{"formula": "amorphous silicon zinc yttrium tantalum oxide (Zn/(Si+Zn+Y+Ta) = 0.14, Y/(Si+Zn+Y+Ta) = 0.09, Ta/(Si+Zn+Y+Ta) = 0.08)", "xc": "ML-DFT-r2SCAN", "remark": "a learned potential made the glass", "static dielectric constant": 6.4}
{"formula": "Pd5In3 on ZnO(10-10)", "xc": "ML-DFT-r2SCAN", "interfacial energy γ [J/m2]": 1.1}